Rough figures, taken from calculations and perturbed at random

At the approximate HSE06 hybrid DFT level, Ga on Si's site next to vanadium (V, which isn't a vacancy) on Si's site in 4H-SiC [P63mc] shows a (-1/-2) thermodynamic transition level above the valence band edge of 3.06 eV.